Neural-network predictions for real and hypothetical materials:

We ran ML-HSE06 on triclinic KPBrF3 (P-1) and found that its estimated E_g is 5.4 eV.
When paired Mn-on-Si and Si-on-Mn antisites in monoclinic TiMnSi2 (P2/m) (charge: 0) is calculated with ML-r2SCAN, the antisite pair formation energy (nearby sites) is 2.1 eV.